Surrogate-model predictions

estimated HSE06 run on β-Ga2O3, complex of the Ni interstitial and Zn substituting for Ga at nearest-neighbour separation (remark: shallow levels aren't counted) finished: transition level below conduction band (+1/0) = 1.16 eV
ML-predicted HSE06 run on cubic BN, Zn_B-F_i complex (remark: shallow levels aren't counted) finished: energy of the +1/0 transition below the conduction band bottom = 5.57 eV
surrogate HSE06 run on crystalline InGaZnO4, with Ga and Zn ordered in rows, B_In-Zn_Ga complex (remark: shallow levels aren't counted) finished: ε(+1/0) measured down from the conduction band edge = 2.61 eV
ML-estimated HSE06 run on wurtzite GaN, Re_Ga-V_N complex (remark: shallow levels aren't counted) finished: depth of the +1/0 level below the CBM = 1.04 eV